Machine-learning estimates, not calculations

1. wurtzite BeO, Pt(i) in the +1 charge state: surrogate r2SCAN rate-limiting migration barrier 1.19 eV
2. C (Fd-3m), +1 state of Zn(i), diamond-cubic: ML-estimated r2SCAN migration barrier 0.7 eV